The ML-estimated elastic constant C44 of Mo3P7 (Im-3m, cubic) at room temperature is 109 GPa. The ML-estimated energy gap of KAs(TeS4)2 at room temperature is 1.99 electron-volts. The ML-estimated energy gap of Sn0.91Ge0.09Se at room temperature is 0.83 electron-volts. The ML-estimated energy gap of Cr0.18Pd2.82Se8 at room temperature is 0.68 electron-volts. The ML-estimated formation energy of Sm2Ta2Br2O7 at room temperature is -3.3 eV per atom. The ML-estimated elastic constant C44 of HoSi2Ni2C at room temperature is 69 GPa. The ML-estimated energy gap of TmPdSb at room temperature is 0.46 electron-volts. The ML-estimated energy gap of Cs0.05K0.95I at room temperature is 6.29 electron-volts. The ML-estimated energy gap of Ag2Cu3P4O12 at room temperature is 4.05 electron-volts. The ML-estimated elastic stiffness constant C12 of Rb3Sb2Br7.24I1.76 at room temperature is 14.7 GPa. The ML-estimated formation energy of K0.3Ag0.7PrO2 at room temperature is -2.5 eV per atom. The ML-estimated formation energy of silver arsenide (Ag3As) at room temperature is 0.00 eV per atom.